ML estimates for materials that may not exist (not calculations):

Calculations on CaZn5Ga2 (Immm) with ML-r2SCAN yield a ρλ product along the best axis of 12.6 ×10⁻¹⁶ Ω m².
With ML-r2SCAN, we obtain for ScHfBiAl (I-4m2) a ρλ product along the best axis of 14.5 ×10⁻¹⁶ Ω m².
Calculations on ZrIn2Ag (Cmcm) with ML-r2SCAN yield a ρλ product along the best axis of 17.0 ×10⁻¹⁶ Ω m².
Calculations on Mn₆Ni₅Pt (Immm, #71) with ML-r2SCAN yield a ρλ product along the best axis of 11.6 ×10⁻¹⁶ Ω m².
With ML-r2SCAN, we obtain for YAlSi (I4₁md, #109) a ρλ product along the best axis of 88 ×10⁻¹⁶ Ω m².
Calculations on SrAl₁₅Sn₂Ru (Pmmm, #47) with ML-r2SCAN yield a ρλ product along the best axis of 12.9 ×10⁻¹⁶ Ω m².
With ML-r2SCAN, we obtain for Ca₄WN₂ (Cmcm, #63) a ρλ product along the best axis of 21.8 ×10⁻¹⁶ Ω m².
Calculations on CaMg₂Rh₉ (R3̄m, #166) with ML-r2SCAN yield a ρλ product along the best axis of 9.7 ×10⁻¹⁶ Ω m².
Calculations on Y9Sc2GaNi4 (Pbcn) with ML-r2SCAN yield a ρλ product along the best axis of 28.2 ×10⁻¹⁶ Ω m².
With ML-r2SCAN, we obtain for YIrGe₂ (Cmcm, #63) a ρλ product along the best axis of 9.9 ×10⁻¹⁶ Ω m².
With ML-r2SCAN, we obtain for Al2Cu3Ge2 (R-3m) a ρλ product along the best axis of 12.4 ×10⁻¹⁶ Ω m².
With ML-r2SCAN, we obtain for LaZrIr₄Si₄ (P4/mmm, #123) a ρλ product along the best axis of 15.1 ×10⁻¹⁶ Ω m².